Neural-network predictions (not calculations):

According to ML-r2SCAN+U, NaNi₂P₃O₁₀ (space group P2₁/m) has a distance to the next valence band of its spin of 0.003 eV.
At the ML-r2SCAN+U level, Pb₂Cu₂O₅ (space group Pnma) shows a distance to the next valence band of its spin of 0.003 eV.
According to ML-r2SCAN meta-GGA, Cs3Ba2PuO6 (space group C2/m) has a distance to the next valence band of its spin of 0.031 eV.
At the ML-r2SCAN+rVV10 level, K₂PrUTe₄ (space group P2/m) shows a distance to the next valence band of its spin of 0.022 eV.